Surrogate-model predictions for known or invented materials:

Sc4BiAs3S12 (space group Cm) / ML-r²SCAN / high-frequency dielectric constant 8